Estimated by a model fitted to DFT

## tungsten diphosphide (010)/aluminum tantalate (010) interface
ML-r2SCAN+rVV10 results
remark: this method failed a lab check: work of separation
ideal work of separation: 0.46 J/m2

## P42/nmc HfO2(001) on Fm-3m GeTe(110)
ML-r2SCAN+rVV10 results
ideal work of separation: 0.36 J/m2

## iridium(001)–MgB-terminated magnesium diboride (10$\bar{1}$4) interface
ML-r2SCAN+rVV10 results
remark: this method has passed no lab check, and failed one on pairs that react
ideal work of separation: 4.24 J/m2

## I-42d SiO2(110) on P3121 BeF2(10-11)
ML-r2SCAN+rVV10 results
ideal work of separation: 1.98 J/m2

## niobium tetratelluride (100)/phosphorus pentoxide (100) interface
ML-r2SCAN+rVV10 results
remark: this method failed a lab check: work of separation
ideal work of separation: 0.19 J/m2

## CuAu(001)/barium zinc fluoride (010) interface
ML-r2SCAN+rVV10 results
remark: this method failed a lab check: work of separation
ideal work of separation: 0.63 J/m2

## Fm-3m ScB12(110) on P63mc AlN(11-20)
ML-r2SCAN+rVV10 results
remark: this method failed a lab check: work of separation
ideal work of separation: 3.24 J/m2

## zirconium ditelluride (0001)/PrMg(110) interface
ML-r2SCAN+rVV10 results
ideal work of separation: 1.38 J/m2

## nickel(100)/thorium dioxide (111) interface
ML-r2SCAN+rVV10 results
remark: this method failed a lab check: work of separation
ideal work of separation: 1.46 J/m2

## Pnnm Ti2Se(010) on Fm-3m Na2S(111)
ML-r2SCAN+rVV10 results
remark: this method failed a lab check: work of separation
ideal work of separation: 0.77 J/m2

## hafnium dihydride (112)/diplatinum silicide (101) interface
ML-r2SCAN+rVV10 results
ideal work of separation: 2.71 J/m2

## Ca$_{4}$Bi$_{2}$O(001)/magnesium oxide (100) interface
ML-r2SCAN+rVV10 results
ideal work of separation: 0.47 J/m2